Crystal; Space group; Case; Theory; Result
GaAuS2; P3m1; (0001) surface plane; ML-RPBE; RPBE ΔE_ads(*H) 0.45 eV
InLa2Ge2; Pbam; (110) surface plane; ML-RPBE; OH adsorption energy (RPBE) -1.52 eV